Estimates, from a fitted model

# ML-estimated band gap E_g [eV]; ML-estimated formation enthalpy [eV/atom]; ML-estimated bulk modulus [gigapascals]
Ti1.9Ge0.1O3 0.37 -3.13 191
Al1.9Ca0.1O3 7.9 -3.48 223
Yb2Sm3V3O15 3.5 -3.35 130
CdSe0.01O0.99 2.4 -1.34 149
cubic Ag3NbS3.4Se0.6 (P-43m) 2.3 -0.52 28.0
zinc chromate (ZnCrO4) 2.3 -1.72 77
Sr3As2O8 5.3 -2.62 82
Sb3N5 1.7 0.45 59